Rough figures, taken from calculations and perturbed at random

{"formula": "alpha-Al₂O₃", "case": "La_Al-C_Al pair", "xc": "approximate HSE06", "binding energy (energy released on pairing) for C_Al• + La_Al× -> (C_Al-La_Al)• [eV]": 0.76}
{"formula": "3C-SiC", "case": "diffusion of Si-site Sn via Si vacancies, q=+1, unpaired electrons: 1", "xc": "approximate HSE06", "E_mig for 3D diffusion [eV]": 8.1}
{"formula": "beta-Si₃N₄", "case": "O_N-Ge_Si pair", "xc": "approximate HSE06", "remark": "the host may rearrange around Ge_Si–O_N(-3); some electrons of Ge_Si–O_N(-3) may be the host's own", "(−3/−1) CTL above the VBM [eV]": 5.83}
{"formula": "AlAs", "case": "Sbᵢ diffusion, q=-1", "xc": "approximate HSE06", "remark": "In r2SCAN a form with the displaced host atom further from the guest, or the host further rearranged, lies up to 0.6 eV below the lowest compact form", "E_mig for 3D diffusion [eV]": 0.7}
{"formula": "rutile GeO₂", "case": "Ga_Ge-Al_Ge pair", "xc": "approximate HSE06", "remark": "the host may rearrange around Al_Ge–Ga_Ge(+1)", "binding energy (energy released on pairing) for Al_Ge× + Ga_Ge× + h⁺ -> (Al_Ge-Ga_Ge)• [eV]": 0.22}
{"formula": "Si", "case": "Sb_Si-Sb_Si pair", "xc": "approximate HSE06", "(+1/+2) CTL below the CBM [eV]": -0.18}
{"formula": "sinoite (Si₂N₂O)", "case": "O_N-C_N pair", "xc": "approximate HSE06", "remark": "C_N–O_N(0) has rearranged away from the named sites", "(0/+1) CTL above the VBM [eV]": 1.5}
{"formula": "cubic BN", "case": "Mg_B-C_B pair", "xc": "approximate HSE06", "(0/+1) CTL above the VBM [eV]": -0.18}
{"formula": "bulk 2H-MoS₂", "case": "Bᵢ diffusion, q=-1", "xc": "approximate r2SCAN", "migration barrier in the (0 0 1) plane [eV]": 0.87}
{"formula": "InGaZnO₄", "sg": "P2/m", "case": "Fᵢ-Sn_In pair, ordered arrangement of the alloy atoms", "xc": "approximate HSE06", "remark": "Sn_In–F_i(+2) can rearrange into a lower defect; Sn_In–F_i(+1) is lower with its parts further apart; the host may rearrange around Sn_In–F_i(+1); Sn_In–F_i can rearrange into a lower defect", "(+1/+2) CTL above the VBM [eV]": 0.09}
{"formula": "CdTe", "sg": "F-43m", "case": "K migration by the interstitial mechanism, zinc-blende, charge +1", "xc": "approximate r2SCAN", "E_mig for 3D diffusion [eV]": 1.12}
{"formula": "hexagonal La2O3", "sg": "P-3m1", "case": "Hf on La's site next to N on O's site", "xc": "approximate HSE06", "remark": "a level of Hf_La–N_O(-1) may be missing", "(−2/−1) CTL above the VBM [eV]": 5.4}
{"formula": "cubic diamond (C)", "case": "v_C-S_C pair", "xc": "approximate HSE06", "binding energy (energy released on pairing) for S_C• + v_C′ -> (S_C-v_C)× [eV]": 9.39}
{"formula": "β-Ga2O3", "sg": "C2/m", "case": "Hf on Ga's site next to S on O's site", "xc": "approximate HSE06", "(+1/+3) CTL above the VBM [eV]": 1.49}
{"formula": "monoclinic HfO2", "sg": "P21/c", "case": "W on Hf's site next to Y on Hf's site", "xc": "approximate HSE06", "(−2/−1) CTL above the VBM [eV]": 5.01}
{"formula": "rhombohedral LaAlO₃", "case": "point defect Sr_La", "xc": "approximate HSE06", "(0/+1) CTL above the VBM [eV]": 0.18}
{"formula": "ordered ferroelectric HfZrO₄", "case": "Bᵢ diffusion, q=+3", "xc": "approximate HSE06", "migration barrier along [1 0 0] [eV]": 0.43}
{"formula": "GaN", "case": "Beᵢ-Fe_Ga pair", "xc": "approximate HSE06", "binding energy (energy released on pairing) for Fe_Ga× + Beᵢ•• -> (Fe_Ga-Beᵢ)•• [eV]": 0.19}
{"formula": "hafnon (HfSiO₄)", "case": "Y_Hf-N_O pair", "xc": "approximate HSE06", "binding energy (energy released on pairing) for EF = Ev + Eg/2 [eV]": -0.73}
{"formula": "α-quartz SiO₂", "case": "C_O-As_Si pair", "xc": "approximate HSE06", "remark": "As_Si–C_O(+1) can rearrange into a lower defect; As_Si–C_O can rearrange into a lower defect", "binding energy (energy released on pairing) for As_Si• + C_O× -> (As_Si-C_O)• [eV]": 1.77}
{"formula": "wurtzite AlN", "sg": "P63mc", "case": "B on Al's site next to Sc on Al's site", "xc": "approximate HSE06", "(0/+1) CTL above the VBM [eV]": 0.95}
{"formula": "monoclinic ZrO₂", "sg": "P2₁/c", "case": "Hᵢ-Ta_Zr pair", "xc": "approximate HSE06", "(−1/0) CTL above the VBM [eV]": 4.82}
{"formula": "GaAs", "case": "v_Ga-Si_Ga pair", "xc": "approximate HSE06", "remark": "v_Ga can rearrange into a lower defect", "binding energy (energy released on pairing) for p-type limit, EF = Ev [eV]": 0.14}
{"formula": "rutile SnO2", "sg": "P42/mnm", "case": "Ga on Sn's site next to interstitial H", "xc": "approximate HSE06", "(0/+1) CTL above the VBM [eV]": 0.64}
{"formula": "diamond-cubic Ge", "sg": "Fd-3m", "case": "In on Ge's site next to N on Ge's site", "xc": "approximate HSE06", "binding energy (energy released on pairing) for In_Ge′ + N_Ge• -> (In_Ge-N_Ge)× [eV]": 1.35}
{"formula": "anatase TiO₂", "case": "Sbᵢ diffusion, q=+5", "xc": "approximate r2SCAN", "remark": "In r2SCAN a form with the displaced host atom further from the guest, or the host further rearranged, lies up to 0.4 eV below the lowest compact form", "E_mig for 3D diffusion [eV]": 2.11}
{"formula": "Cu", "case": "diffusion of Cu-site Zr via Cu vacancies", "xc": "approximate r2SCAN", "E_mig for 3D diffusion [eV]": 0.76}
{"formula": "cuprite Cu₂O", "case": "v_O-N_O pair", "xc": "approximate HSE06", "(−1/0) CTL above the VBM [eV]": 0.46}
{"formula": "ZnTe", "sg": "F-43m", "case": "Fe migration by the interstitial mechanism, zinc-blende, charge +1, unpaired electrons: 3", "xc": "approximate r2SCAN", "remark": "The search reached its limit of time before it had tried every likely hop, so a lower path is likelier than usual", "E_mig for 3D diffusion [eV]": 0.41}
{"formula": "antiferrodistortive SrTiO₃", "case": "Na_Sr-La_Sr pair", "xc": "approximate HSE06", "remark": "sensitive to the host's soft mode; the perfect host can distort, which the reference lacks", "binding energy (energy released on pairing) for neutral defects [eV]": 2.32}
{"formula": "MgO", "sg": "Fm-3m", "case": "Ga migration by the vacancy mechanism, rock-salt, on Mg's site, paired with a vacancy of Mg, charge -1", "xc": "approximate HSE06", "E_mig for 3D diffusion [eV]": 2.56}
{"formula": "Ni", "case": "diffusion of Ni-site Re via Ni vacancies", "xc": "approximate r2SCAN", "E_mig for 3D diffusion [eV]": 1.8}